Calculated results with some random noise added

Task: estimate the approximate DFT-HSE06 result for a substitutional C impurity at the O site complexed with a substitutional In impurity at the Hf site (C(O)–In(Hf)) in monoclinic HfO2 (P2_1/c, #14).
Answer: binding energy (positive if they attract) (Fermi level at the conduction band's bottom) 0.07 eV